LaOF (space group P4/nmm), V_O by ML-r²SCAN with HSE06 band edges (remark: further charges may be stable) -> ε(0/−1) − Ev 5.6 eV
Sc2SnSe4 (space group Cmcm), Mg_Sc by ML-r²SCAN with HSE06 band edges (remark: further charges may be stable) -> ε(0/−1) − Ev 0.0 eV
La2V3Sb3S18 (space group P61), vanadium antisite on the La site by ML-DD-RSH-CAM (remark: further charges may be stable) -> ε(0/−1) − Ev 1.2 eV
Na3Np4O12 (space group Pna21), interstitial O by ML-r²SCAN with HSE06 band edges (remark: further charges may be stable) -> ε(0/−1) − Ev 1.4 eV
TcOF2 (space group Pnna), vanadium at the Tc position by ML-DD-RSH-CAM (remark: further charges may be stable) -> ε(0/−1) − Ev 2.2 eV
ZnIn2S4 (space group I-4), N on S's site by ML-HSE06 (remark: further charges may be stable) -> ε(0/−1) − Ev 1.4 eV
Sb2PdZrO6 (space group C2), Pd_Sb by ML-r²SCAN with HSE06 band edges (remark: further charges may be stable) -> ε(0/−1) − Ev 0.7 eV
YZn3P3 (space group P63/mmc), Li_Zn by ML-r²SCAN with HSE06 band edges (remark: further charges may be stable) -> ε(0/−1) − Ev 0.0 eV
ZnGa3GeP5 (space group I4/m), Ge_P by ML-DD-RSH-CAM (remark: further charges may be stable) -> ε(0/−1) − Ev 0.4 eV
AgBiS2 (space group C2/c), Bi_i by ML-HSE06 (remark: further charges may be stable) -> ε(0/−1) − Ev 1.3 eV
MgTe (space group F-43m), Ta_Te by ML-r²SCAN+rVV10 with HSE06 band edges (remark: further charges may be stable) -> ε(0/−1) − Ev 1.9 eV
Ag3P11 (space group Cm), Ag vacancy by ML-r²SCAN with HSE06 band edges (remark: further charges may be stable) -> ε(0/−1) − Ev 0.0 eV